Surrogate-model predictions

zinc-blende GaAs (F-43m), Be on Ga's site next to interstitial Cu by ML-estimated hybrid DFT (HSE06) → pairing energy (Be(Ga) (q = -1) + Cu(i) (q = +1) -> (Be(Ga)–Cu(i)) (q = 0), > 0 is attractive) 0.53 eV
rutile germanium oxide (No. 136), (F(O) + Co(i)) complex by ML-predicted hybrid DFT (HSE06) → pairing energy (neutral pair from neutral constituents, > 0 is attractive) 0.16 eV
molybdenite (molybdenum(IV) sulfide) (No. 194), (Sn(Mo) + Sn(Mo)) complex by estimated hybrid DFT (HSE06) (remark: shallow levels aren't counted) → (2-/3-) level relative to the valence band maximum 1.2 eV
sapphire (aluminium oxide), (Sc(Al) + Sc(Al)) complex by estimated hybrid DFT (HSE06) (remark: shallow levels aren't counted) → (1+/0) level relative to the valence band maximum 0.39 eV
alpha-quartz SiO2 (P3221), interstitial Fe next to interstitial N by ML-predicted hybrid DFT (HSE06) → pairing energy (Fe(i) (q = +1) + N(i) (q = 0) -> (Fe(i)–N(i)) (q = +1), > 0 is attractive) 2.1 eV
4H-carborundum (No. 186), (Pt(Si) + Si(C)) complex by ML-hybrid DFT (HSE06) → pairing energy (Pt(Si) (q = 0) + Si(C) (q = 0) -> (Pt(Si)–Si(C)) (q = 0), > 0 is attractive) 1.33 eV
diamond cubic Si (Fd-3m), B on Si's site next to Ga on Si's site by ML-hybrid DFT (HSE06) (remark: shallow levels aren't counted) → (1-/2-) level's depth below the conduction band minimum 0.7 eV
ferroelectric orthorhombic hafnium dioxide, (As(Hf) + C(O)) complex by surrogate hybrid DFT (HSE06) → pairing energy (Fermi level in the middle of the gap, > 0 is attractive) 2.67 eV
m-zirconium oxide, (N(O) + Cu(i)) complex by estimated hybrid DFT (HSE06) → pairing energy (Fermi level in the middle of the gap, > 0 is attractive) 0.72 eV
alpha-germanium, (Cl(Ge) + Ni(i)) complex by ML-hybrid DFT (HSE06) (remark: shallow levels aren't counted) → (2+/1+) level relative to the valence band maximum 0.1 eV
cubic zinc(II) sulfide (ZnS) (No. 216), Ta(i) migration, zinc-blende, charge state 0 by ML-hybrid DFT (HSE06) → migration barrier 1.14 eV
Cu2O (Pn-3m), Ga on Cu's site next to interstitial Mn by surrogate hybrid DFT (HSE06) (remark: shallow levels aren't counted) → (3+/2+) level relative to the valence band maximum 0.07 eV